Estimates only: a machine-learned model predicted what each named method would give, and no value below is a calculation or measurement. Some random noise has been added.

If you need the relaxed separation energy per unit area for Co(0001)/X1 oxyorthosilicate-type La2SiO5(100) with 6.7e14 atoms/cm² of F between film and substrate (remark: this method failed a lab check: a work of adhesion's change between two substrates), estimated r2SCAN+rVV10 gives 0.89 J/m².
In this work, the relaxed work of separation (impurity left on the energetically preferred surface) for WC-ended W2C(110) (ζ-Fe2N structure) coated with TiN(001), with 6.3 atoms/nm² of N at the boundary (remark: not checked against measurements) at the estimated r2SCAN level is 0.7 J/m².
Density functional theory with estimated r2SCAN+rVV10 puts the relaxed separation work for a film of Pd(001) on tungsten carbide-type MoC(10-10) with 2.7 atoms/nm² of Cl at the interface (remark: this method has passed no lab check, and failed one on pairs that react) at 2.4 J/m2.
Estimated r2SCAN+rVV10 relaxed work of separation (impurity left on the energetically preferred surface) for a film of Y(0001) on Mo-ended Mo2B(001) (CuAl2 structure) with a sheet density of 1.2e15 S atoms per cm² at the interface (remark: this method has passed no lab check, and failed one on pairs that react): 1.77 J/m2.
Based on estimated r2SCAN+rVV10, the film-substrate work of separation (including relaxation, with the impurity remaining on the surface where it is more stable) for the Cd(0001)/TiO2-ended cubic perovskite-type BaTiO3(001) stack with 0.17 ML of C between the layers (remark: this method failed a lab check: a work of adhesion's change between two substrates) is estimated at about 0.7 J/m².
For a system consisting of an overlayer of V(110) on orthorhombic perovskite-type LaInO3(100) with an amount of C equivalent to 0.56 ML at the buried interface (remark: not checked against measurements), the estimated r2SCAN separation energy per unit area (after relaxation, impurity kept on the side that minimizes the energy) is about 0.98 J/m2.
At the estimated r2SCAN level, the relaxed separation work for TiAl(101) on tetragonal zirconia-type HfO2(001) with an amount of H equivalent to 1/4 ML where the two meet (remark: not checked against measurements) is about 1.2 J/m².
Applied to the In(101)/CeO2(111) (fluorite structure) stack with B impurities at 4.5e14 cm⁻² between the layers (remark: not checked against measurements), estimated r2SCAN gives the relaxed separation energy per unit area as about 0.9 J/m².
